Estimates, from a fitted model

Columns: ML-estimated energy of formation [eV atom⁻¹]; ML-estimated volume per atom V₀ [Å³/atom]; ML-estimated shear modulus [GPa]; ML-estimated indentation hardness [HV]
PbMg₄ is -0.12 24.0 16.4 150
Y₂K₄Cs₃SbS₉ is -1.6 31.8 11.5 140
Be5Ag8Bi6O18 is -1.3 14.13 26.4 400
CrBa₃Br₉ is -2.1 31.8 10.3 90
IN is 0.57 27.8 6.3 80
La₁₀S₁₄O is -2.6 24.3 32.6 350
NiGeS₃ is -0.51 18.95 24.0 310
BaTe₀.₀₆B₅.₉₄ is -0.50 11.27 129 2900
GeSb2 is -0.03 27.1 22.7 200
BaTi3 is 0.09 25.2 20.3 220
Mn2PtO4 is -1.5 11.56 53 742
NbV2 is -0.09 15.34 40.4 460
Ni4H8PC4I3 is -0.11 14.80 11.1 280
Cs2CrSe4 is -0.9 35.7 6.1 100
Tl₂Ho₃F₁₁ is -3.7 15.34 29.0 220
LuNaRb₂Cl₆ (Fm3̄m) is -2.4 29.2 11.6 62
La₄Na₃Cs₆Cl₁₈I₃ is -2.4 35.2 7.8 80
Ir₂MoGa₃ is -0.40 14.59 80 644
YbKO₂ is -3.0 15.27 49.0 507
VCe is 0.03 22.9 19.2 150
CoAsO₄ is -1.3 11.75 42.0 696
Br2Mo is -0.74 28.8 8.0 120
DyCs₃S₃O₁₂ is -2.2 18.01 14.3 200
AuSi2 is -0.03 17.73 48.5 702
WAg₂Se₄ is -0.25 26.5 9.6 150
TcI4 is -0.24 36.9 7.8 90
IrCaSr₃O₆ is -2.6 14.13 52 900
GaYb₆ is -0.21 35.1 13.1 56
Li₁₆.₃₇Co₀.₀₅Si₄ is -0.23 16.02 20.5 240
S3Ga8 is -0.40 19.56 30.7 180
YNaRb₂Cl₆ is -2.5 29.7 10.6 69
BAsS₄ is -0.30 21.7 11.1 190